Output of a DFT surrogate:

We ran ML-r2SCAN meta-GGA on a-GeSiTe (atomic ratio Ge:Si:Te = 37:18:45) (remark: a learned potential made the glass) and found that its static relative permittivity is 20.7.
We ran ML-r²SCAN+rVV10 on Ag₂Mg₄Sr (P4₂/mnm) and found that its estimated VBM–CBM gap is 0.00 eV.
We ran ML-RPBE on a (0001)-oriented CoHf₃Ru₄ surface (R-3m) and found that its DFT-RPBE adsorption energy E_ads of O is -1.23 eV.
When AsCsPd (P2₁/c) is calculated with ML-r2SCAN meta-GGA, the ω_p is 1.74 eV.